README: all listed values are machine-learned estimates of what the stated method would give and should not be cited as calculations or measurements. Some random noise has been added.

For reference, the estimated hybrid DFT (HSE06) binding energy (energy released on pairing) for neutral defects for C on Zn's site next to interstitial Mo in ZnTe (F-43m) is 3.8 eV.
System: oxygen at the arsenic position complexed with oxygen at the arsenic position (OAs–OAs) in zinc blende BAs; functional: estimated hybrid DFT (HSE06); binding energy E_b (> 0 is attractive) for neutral defects: about 1.6 eV.
With exchange and correlation described by estimated hybrid DFT (HSE06), the binding energy (positive if bound) for neutral defects for V$_{W}$-C$_{i}$ in 2H-tungsten disulfide is 1.9 eV.
Based on estimated hybrid DFT (HSE06), the pairing energy (neutral defects, isolated defects minus complex) for the Hf(Ge)–In(Ge) pair in α-germanium is estimated at about -0.3 eV.
Estimated hybrid DFT (HSE06) E_bind for neutral defects (> 0 is attractive) for a substitutional vanadium impurity complexed with an interstitial fluorine atom in diamond-cubic Ge (Fd-3m, no. 227): 2.6 eV.
Estimated hybrid DFT (HSE06) puts the pair stabilization energy (energy saved by combining two neutral defects into a neutral complex) for a single gallium atom replacing Mo with an added scandium atom on top of the layer as its nearest neighbour in monolayer MoS<sub>2</sub> at 4.8 eV.
For the impurity-modified work of separation of the interface between Rh (001) and La<sub>2</sub>SiO<sub>5</sub> (-101) containing a sheet density of 2.8e14 oxygen atoms per cm² (remark: this method failed a lab check: a work of adhesion's change between two substrates), estimated r²SCAN+rVV10 yields about 1.37 J/m2.
This section concerns the Pd_i defect bound to a vacancy decorated with two Sn on adjacent substitutional sites in diamond-cubic Ge (Fd-3m), whose capture energy (drop in energy on adding one neutral interstitial to the neutral cluster) in estimated hybrid DFT (HSE06) is 2.4 eV.
